Throughout this document, values are a machine-learned model's estimates of what the named functional would produce, not calculations or measurements. Some random noise has been added.

For a system consisting of the V(110)/La₂SiO₅(1̄01) junction incorporating 6.9 Zr atoms per square nanometre (remark: this method failed a lab check: a work of adhesion's change between two substrates), the surrogate r²SCAN+rVV10 work of separation (relaxed, with the impurity staying on whichever surface gives the lower energy) is 1.6 J/m2.
Using surrogate r2SCAN meta-GGA, we find that the energy of segregation (dopant at the optimal interface site minus dopant in the semiconductor) for S at an interstitial site in the interfacial region of Re (hcp)/Si(111) (remark: an idealized interface) is about -1.7 eV.
Q: What is the surrogate r2SCAN meta-GGA segregation energy (energy change on moving the dopant from inside the semiconductor to its most stable interface site) for the Sc₃In/Si(110) interface with Sn on the Si sublattice (remark: an idealized interface)? A: -0.46 eV.
The short answer is that the surrogate r2SCAN meta-GGA relaxed work of separation (impurity left on the energetically preferred surface) for W(110) deposited over 8.0 atoms of Cl per square nanometre on V-ended V₃Si(001) (remark: not checked against measurements) is 0.32 J/m2.
If you need the interfacial work of separation (both surfaces relaxed, impurity retained by the one that binds it more strongly) for Si₂N₂O(110) coated with TiN(001), with Mn at 11.9 atoms per nm² at the boundary (remark: this method failed its lab check), surrogate r²SCAN+rVV10 gives 3.13 J/m2.
For the interstitial-to-cluster binding energy of α-Ge containing an interstitial Fe atom attached to a complex of one vacancy and three Sb on adjoining lattice sites (remark: all defects neutral), surrogate HSE06 hybrid DFT yields about 2.4 eV.
In the case of a layer of Pd(001) on a substrate of PtCoO₂(011̄2) with N at a dose of 1.2e15 cm^-2 sandwiched between them (remark: not checked against measurements), the work of adhesion (energy per area to part the interface into relaxed surfaces, leaving the impurity where the energy is lower) from surrogate r2SCAN meta-GGA is 0.0 J/m2.
Surrogate HSE06 hybrid DFT | a defect pair of barium incorporated on the zirconium sublattice and nitrogen incorporated on the oxygen sublattice in monoclinic ZrO2 (P2_1/c) | binding energy of the complex (neutral defects, positive means attraction) | about 1.5 eV
Surrogate HSE06 hybrid DFT sequential binding energy (energy with which the preformed neutral cluster holds one further neutral interstitial) for interstitial Co bound to a vacant site bordered by four Bi in substitutional positions in diamond cubic elemental silicon: 0.72 eV.
In surrogate r2SCAN meta-GGA, the best-site segregation energy associated with substitutional Sn at the interface of TiSb on SiGe(001) (remark: an idealized interface) is about -0.6 eV.
